Machine-learning estimates, not calculations

[ML-predicted r²SCAN+rVV10] P6422 TaSi2(0001) on P6/mmm FeSn(0001): work per unit area to separate the interface into two free surfaces = 4.2 J/m2
[ML-predicted r²SCAN+rVV10] I41/amd BaCu2O2(101) on P63/mmc BN(0001): work per unit area to separate the interface into two free surfaces = 0.3 J/m2
[ML-predicted r²SCAN+rVV10] tetragonal PtS(100) grown on cubic GaSb(110): work per unit area to separate the interface into two free surfaces = 1.3 J/m2
[ML-predicted r²SCAN+rVV10] cubic LaS(100) grown on rhombohedral CuInO₂(11-20) (remark: this method failed a lab check: work of separation): work per unit area to separate the interface into two free surfaces = 2.1 J/m2
[ML-predicted r²SCAN+rVV10] orthorhombic GeAsSe(001) grown on tetragonal Ba₂HfS₄(001): work per unit area to separate the interface into two free surfaces = 0.3 J/m2
[ML-predicted r²SCAN+rVV10] orthorhombic Ta₃S₂(010) grown on trigonal CaMg₂Bi₂(10-11) (remark: this method failed a lab check: work of separation): work per unit area to separate the interface into two free surfaces = 0.5 J/m2
[ML-predicted r²SCAN+rVV10] hexagonal AlTi₄N₃(0001) grown on orthorhombic TlI(010) (remark: this method failed a lab check: work of separation): work per unit area to separate the interface into two free surfaces = 1.3 J/m2
[ML-predicted r²SCAN+rVV10] Cmc21 Sr2Nb2O7(010) on Pnma Sb2Se3(101): work per unit area to separate the interface into two free surfaces = 0.2 J/m2
[ML-predicted r²SCAN+rVV10] cubic YPt₂(111) grown on monoclinic MoO₂(010): work per unit area to separate the interface into two free surfaces = 3.5 J/m2
[ML-predicted r²SCAN+rVV10] CaMoO₄(112)/Mo(110) interface (remark: this method failed a lab check: a work of adhesion's change between two substrates): reversible work per unit area to separate the interface into two free surfaces = 1.4 J/m2
[ML-predicted r²SCAN+rVV10] rhombohedral Ni₃S₂(10-11) grown on cubic RbF(100) (remark: this method failed a lab check: work of separation): work per unit area to separate the interface into two free surfaces = 0.4 J/m2
[ML-predicted r²SCAN+rVV10] MoB(110)/Nb(110) interface (remark: this method has passed no lab check, and failed one on pairs that react): reversible work per unit area to separate the interface into two free surfaces = 4.4 J/m2
[ML-predicted r²SCAN+rVV10] tetragonal FeNi(001) grown on cubic CoSi(110): work per unit area to separate the interface into two free surfaces = 4 J/m2
[ML-predicted r²SCAN+rVV10] monoclinic CoGe(100) grown on hexagonal MoP(0001): work per unit area to separate the interface into two free surfaces = 4 J/m2
[ML-predicted r²SCAN+rVV10] monoclinic Ni₃Sn₄(100) grown on hexagonal Hf₅Si₃(0001): work per unit area to separate the interface into two free surfaces = 4 J/m2
[ML-predicted r²SCAN+rVV10] hexagonal Co(0001) grown on tetragonal BiOBr(001) (remark: this method failed a lab check: work of separation): work per unit area to separate the interface into two free surfaces = 0.4 J/m2